Machine-learning estimates, not calculations

* 4H-SiC (space group P63mc), As on C's site next to Si on C's site: surrogate HSE06 hybrid DFT (remark: shallow levels aren't counted) transition level above valence band (+2/+1) 0.18 eV
* 2H-WSe2, Fe-N pair (Fe_W–N_Se): estimated HSE06 hybrid DFT binding energy (positive if they attract) (Fe_W(0) + N_Se(0) → Fe_W–N_Se(0)) 0.11 eV
* rhombohedral LaAlO3, In-Mg pair (In_La–Mg_Al): ML-estimated HSE06 hybrid DFT binding energy (positive if they attract) (In_La(0) + Mg_Al(-1) → In_La–Mg_Al(-1)) 0.19 eV
* cubic Sc2O3 (space group Ia-3), Ge on Sc's site next to Ta on Sc's site: ML-predicted HSE06 hybrid DFT binding energy (positive if they attract) (Fermi level at the conduction band's bottom) 0.4 eV
* baddeleyite-type HfO2, vacancy-Ni pair (V_Hf–Ni_i): ML-HSE06 hybrid DFT binding energy (positive if they attract) (v_Hf(-3) + Ni_i(+2) → v_Hf–Ni_i(-1)) 4.67 eV
* hexagonal La2O3, Lu-Y pair (Lu_La–Y_La): surrogate HSE06 hybrid DFT (remark: shallow levels aren't counted) transition level below conduction band (0/-1) 0.21 eV
* zinc-blende BN, S-Ta pair (S_N–Ta_B): ML-predicted HSE06 hybrid DFT (remark: shallow levels aren't counted) transition level above valence band (+2/+1) 2.93 eV
* TiO2 (space group P42/mnm), Si migration by the vacancy mechanism, rutile, on O's site, paired with a vacancy of O, charge 0: ML-HSE06 hybrid DFT migration barrier 1.91 eV
* C (space group No. 227), Re_i diffusion, diamond-cubic, neutral charge state: surrogate r2SCAN meta-GGA migration barrier 3.65 eV
* theta-Al2O3 (space group No. 12), Lu-Y pair (Lu_Al–Y_Al): estimated HSE06 hybrid DFT (remark: shallow levels aren't counted) transition level above valence band (+1/0) 0.39 eV
* 2H-MoS2 (space group No. 194), Al-La pair (Al_Mo–La_Mo): ML-estimated HSE06 hybrid DFT (remark: shallow levels aren't counted) transition level above valence band (0/-1) 0.22 eV
* beta-Ga2O3 (space group No. 12), Mo-S pair (Mo_Ga–S_O): ML-estimated HSE06 hybrid DFT binding energy (positive if they attract) (between neutral defects) 0.06 eV
* GaP (space group F-43m), F migration by the vacancy mechanism, zinc-blende, on P's site, paired with a vacancy of P, charge +3: estimated r2SCAN meta-GGA migration barrier 2.46 eV
* AlN, K-Cr pair (K_Al–Cr_i): estimated HSE06 hybrid DFT binding energy (positive if they attract) (K_Al(-2) + Cr_i(+1) → K_Al–Cr_i(-1)) 1.72 eV
* Ge, O-Cu pair (O_Ge–Cu_i): ML-HSE06 hybrid DFT (remark: shallow levels aren't counted) transition level below conduction band (+1/0) 0.31 eV
* wurtzite ZnO (space group P63mc), P on O's site next to interstitial H: estimated HSE06 hybrid DFT (remark: shallow levels aren't counted) transition level above valence band (+1/0) 0.74 eV
* GeO2 (space group P3121), C migration by the interstitial mechanism, α-quartz, charge 0: estimated r2SCAN meta-GGA migration barrier 2.29 eV
* GaN, Na-P pair (Na_Ga–P_N): ML-predicted HSE06 hybrid DFT (remark: shallow levels aren't counted) transition level above valence band (+2/0) 0.93 eV
* sinoite (Si2N2O), Ca-F pair (Ca_Si–F_N): ML-HSE06 hybrid DFT binding energy (positive if they attract) (Ca_Si(-2) + F_N(0) → Ca_Si–F_N(-2)) 1.6 eV
* Si, Al-Pd pair (Al_Si–Pd_Si): ML-HSE06 hybrid DFT binding energy (positive if they attract) (Fermi level at the valence band's top) 1.25 eV
* beta-Si3N4 (space group No. 176), C-Li pair (C_N–Li_i): estimated HSE06 hybrid DFT binding energy (positive if they attract) (C_N(+1) + Li_i(+1) → C_N–Li_i(+2)) -0.67 eV
* Au, diffusion of the S_Au-V_Au complex: ML-estimated r2SCAN meta-GGA migration barrier 0.26 eV
* monoclinic ZrO2, La-S pair (La_Zr–S_O): ML-predicted HSE06 hybrid DFT binding energy (positive if they attract) (La_Zr(-1) + S_O(+6) → La_Zr–S_O(+5)) 1.56 eV
* CaF2 (space group No. 225), C-P pair (C_F–P_F): surrogate HSE06 hybrid DFT binding energy (positive if they attract) (C_F(+3) + P_F(0) → C_F–P_F(+3)) 5.37 eV
* bixbyite In2O3 (space group Ia-3), Hf on In's site next to a vacancy of In: ML-estimated HSE06 hybrid DFT (remark: shallow levels aren't counted) transition level above valence band (+2/+1) 0.49 eV
* zinc-blende SiGe (space group No. 216), Ga-In pair (Ga_Si–In_Si), ordered alloy phase: ML-HSE06 hybrid DFT binding energy (positive if they attract) (between neutral defects) -0.08 eV
* CdTe, Cl-F pair (Cl_Te–F_Te): ML-estimated HSE06 hybrid DFT (remark: shallow levels aren't counted) transition level above valence band (+2/0) 1.21 eV
* zinc-blende GaAs (space group F-43m), Ge on Ga's site next to Si on Ga's site: surrogate HSE06 hybrid DFT binding energy (positive if they attract) (Fermi level at the conduction band's bottom) -0.29 eV
* Co (space group No. 194), diffusion of the Cd_Co-V_Co complex, hcp: estimated r2SCAN meta-GGA migration barrier 0.96 eV
* HfZrO4 (space group Pc), Mg on Zr's site next to Ta on Zr's site, an ordered alloy: surrogate HSE06 hybrid DFT binding energy (positive if they attract) (Fermi level at mid-gap) 0.43 eV